Estimated by a model fitted to DFT

Crystal	Space group	Case	Functional	Remark	Result
Si2N2O	Cmc21	Ag on Si's site next to a vacancy of Si	ML-estimated hybrid DFT (HSE06)	shallow levels aren't counted	transition level above valence band (-3/-4) 4.21 eV
4H-SiC	-	complex formed by Nb incorporated on the C sublattice and F incorporated on the C sublattice (NbC–FC)	estimated hybrid DFT (HSE06)	-	binding energy (positive if they attract) (F_C(0) + Nb_C(-1) → F_C–Nb_C(-1)) 2.09 eV
monoclinic ZrO2	P21/c	Mg on Zr's site next to interstitial Co	surrogate hybrid DFT (HSE06)	-	binding energy (positive if they attract) (Fermi level at the conduction band's bottom) 0.3 eV
2H-MoS2	P63/mmc	Na on Mo's site next to interstitial K	ML-estimated hybrid DFT (HSE06)	-	binding energy (positive if they attract) (Na_Mo(-1) + K_i(+1) → Na_Mo–K_i(0)) 0.83 eV
zincite (ZnO)	-	K on Zn's site next to Mg on Zn's site	surrogate hybrid DFT (HSE06)	-	binding energy (positive if they attract) (K_Zn(+1) + Mg_Zn(0) → K_Zn–Mg_Zn(+1)) 0.16 eV
zinc-blende BAs	-	Mn diffusing interstitially, charge state -1	estimated DFT (r2SCAN)	-	migration barrier 1.84 eV
cubic GaP	-	complex formed by C incorporated on the P sublattice and C incorporated on the P sublattice (CP–CP)	surrogate hybrid DFT (HSE06)	shallow levels aren't counted	transition level above valence band (+1/-2) 0.45 eV
rhombohedral YOF	-	vanadium diffusing interstitially, charge state +5	surrogate DFT (r2SCAN)	-	migration barrier 2.28 eV
ordered Hf₀.₅Zr₀.₅O₂	Pc	complex formed by Si incorporated on the Zr sublattice and Mg incorporated on the Hf sublattice (SiZr–MgHf), an ordered alloy	ML-estimated hybrid DFT (HSE06)	-	binding energy (positive if they attract) (Mg_Hf(-2) + Si_Zr(-2) → Mg_Hf–Si_Zr(-4)) -0.2 eV
rutile SnO₂	P4₂/mnm	complex formed by the N interstitial and Sb incorporated on the Sn sublattice (Nᵢ–Sb_{Sn})	ML-estimated hybrid DFT (HSE06)	shallow levels aren't counted	transition level above valence band (+3/+2) 0.86 eV
BN	F4̄3m	complex formed by Ni incorporated on the B sublattice and Al incorporated on the B sublattice (NiB–AlB)	ML-predicted hybrid DFT (HSE06)	-	binding energy (positive if they attract) (between neutral defects) -0.03 eV
rhombohedral LaAlO₃	-	complex formed by N incorporated on the O sublattice and B incorporated on the Al sublattice (NO–BAl)	ML-hybrid DFT (HSE06)	shallow levels aren't counted	transition level above valence band (+1/0) 1.72 eV
zinc-blende ZnS	-	complex formed by the Fe interstitial and Zr incorporated on the Zn sublattice (Feᵢ–Zr_{Zn})	surrogate hybrid DFT (HSE06)	shallow levels aren't counted	transition level below conduction band (+1/0) 1.1 eV
2H-WSe2	P63/mmc	S on Se's site next to Se on W's site	estimated hybrid DFT (HSE06)	-	binding energy (positive if they attract) (between neutral defects) 0.16 eV
Ge-I	-	complex formed by the F interstitial and a substitutional Sn impurity (Fᵢ–Sn_{Ge})	surrogate hybrid DFT (HSE06)	shallow levels aren't counted	transition level below conduction band (+1/-1) 0.63 eV
alpha-SnO	P4/nmm	Hf on Sn's site next to N on O's site	estimated hybrid DFT (HSE06)	-	binding energy (positive if they attract) (Fermi level at the conduction band's bottom) -0.01 eV
HfSiO₄	I4₁/amd	complex formed by Si on the Hf site and Sc incorporated on the Si sublattice (SiHf–ScSi)	ML-predicted hybrid DFT (HSE06)	-	binding energy (positive if they attract) (Sc_Si(-1) + Si_Hf(0) → Sc_Si–Si_Hf(-1)) 0.83 eV
anatase TiO₂	-	Ta diffusing interstitially, charge state +3	ML-hybrid DFT (HSE06)	-	migration barrier 1.75 eV
α-GaN	-	complex formed by the Mn interstitial and Mo incorporated on the Ga sublattice (Mnᵢ–Mo_{Ga})	estimated hybrid DFT (HSE06)	-	binding energy (positive if they attract) (Fermi level at mid-gap) 0.23 eV
zinc-blende CdTe	F4̄3m	complex formed by the Cd vacancy and S incorporated on the Te sublattice (VCd–STe)	ML-hybrid DFT (HSE06)	shallow levels aren't counted	transition level above valence band (0/-2) 0.58 eV
CuAu-I ordered In₀.₅Ga₀.₅As	-	complex formed by Zn incorporated on the Ga sublattice and Ta incorporated on the Ga sublattice (ZnGa–TaGa), an ordered alloy	ML-hybrid DFT (HSE06)	shallow levels aren't counted	transition level above valence band (+1/0) 0.63 eV
zinc-blende AlAs	-	complex formed by Ta incorporated on the Al sublattice and B incorporated on the Al sublattice (TaAl–BAl)	surrogate hybrid DFT (HSE06)	-	binding energy (positive if they attract) (B_Al(0) + Ta_Al(+1) → B_Al–Ta_Al(+1)) 0.1 eV
zinc-blende InP	F4̄3m	complex formed by the O interstitial and C incorporated on the P sublattice (Oᵢ–C_{P})	ML-predicted hybrid DFT (HSE06)	-	binding energy (positive if they attract) (between neutral defects) 0.44 eV
diamond cubic Si	-	complex formed by the Fe interstitial and the Cu interstitial (Feᵢ–Cuᵢ)	surrogate hybrid DFT (HSE06)	-	binding energy (positive if they attract) (Fermi level at the valence band's top) -0.13 eV